According to ML-DFT (r2SCAN), a (120)-oriented IrLaSn3 surface in No. 31 has a workfunction of 3.9 eV.
According to ML-DFT (r2SCAN), Ba2GeS4 in No. 40 has a ΔHf of -1.7 eV/atom.
At the ML-DFT (r2SCAN) level, the (Y_Ge + Ge_Y) defect complex in GePt9Y2 in No. 123 (charge: 0) shows an energy cost of swapping two nearby atoms of -0.1 eV.
At the ML-r2SCAN+rVV10 level, amorphous Fe95Y5 oxynitride with 54% N (remark: a learned potential made the glass) shows a modulus of elasticity of 119 GPa.
According to ML-r2SCAN+rVV10 with HSE06 band edges, cubic Cs2PbCl6(111) covered by hexagonal Ru7B3(10-10) (remark: this method failed a lab check) has an n-type barrier height of -0.2 eV.
At the ML-hybrid DFT (HSE06) level, F8FrGa4H3O4 in No. 1 shows a predicted E_gap of 5.3 eV.
According to ML-DFT (r2SCAN), Li8Mg in No. 139 has a shear modulus of 6 GPa.
At the ML-DFT (r2SCAN) level, a (11-20)-oriented Al2Mn4N surface in No. 166 shows a r²SCAN ΔE_ads(S) of -2.3 eV.
According to ML-r2SCAN+rVV10, a-Zr0.57W0.43O2.43 (remark: a learned potential made the glass) has a modulus of elasticity of 74 GPa.
At the ML-r2SCAN+rVV10 level, monoclinic HfO2(11-1)/orthorhombic AlGaN2(010) [wurtzite (10-10)] (remark: this method failed a lab check) shows a work of separation W_sep of 1.8 J/m^2.
At the ML-DFT (r2SCAN) level, HfN3V in No. 221 shows a shear modulus of 113 GPa.
According to ML-r2SCAN+rVV10 with HSE06 band edges, cubic RuS2(100) covered by orthorhombic AuSn4(001) (remark: this method failed a lab check) has an n-type barrier height of 0.3 eV.
At the ML-DD-RSH-CAM level, Ge substituting for Mo (GeMo) in MoSe2Te2W in No. 187 (remark: further charges may be stable) shows a (0/1+) defect level above the top of the valence band of 0.3 eV.
According to ML-r2SCAN+rVV10, Se4Si in No. 45 has a me* of 0.7 mₑ.
At the ML-DFT (r2SCAN) level, GeTa2Te2Tl in No. 194 shows a bulk resistivity at room temperature of 85 μΩ cm.
At the ML-r2SCAN+rVV10 with HSE06 band edges level, the orthorhombic Na2S5(110)/cubic MgSc2S4(110) heterojunction shows a valence-band edge of Na2S5 above that of MgSc2S4 of 0.6 eV.
At the ML-DFT (r2SCAN) level, CdCl6F6GePtZn in No. 15 (remark: without LO-TO splitting) shows a highest phonon wavenumber at q = 0 (without LO–TO splitting) of 604 cm^-1.
At the ML-hybrid DFT (HSE06) level, Al substituting for Si (AlSi) in Ba2O4Si in No. 62 (remark: further charges may be stable) shows a (1−/0) defect level above the top of the valence band of 1.0 eV.
According to ML-r2SCAN+rVV10, Cl4GeSn in No. 12 has a me* of 0.6 mₑ.
At the ML-DFT (r2SCAN) level, Y2W3O12 in P21/c shows a predicted E_gap of 4.7 eV.
At the ML-hybrid DFT (HSE06) level, BaLuN7Si4 in No. 186 shows a predicted E_gap of 4.3 eV.
According to ML-DFT (r2SCAN), Al4Ca8In8MgMnSr in No. 12 has a ΔHf of -0.4 eV/atom.
According to ML-DFT (r2SCAN), B15CrMn8Pb3Zr12 in No. 148 has a shear modulus of 100 GPa.
According to ML-DFT (r2SCAN), BaO6TeTi in No. 26 (remark: without LO-TO splitting) has a highest phonon wavenumber at q = 0 (without LO–TO splitting) of 789 cm^-1.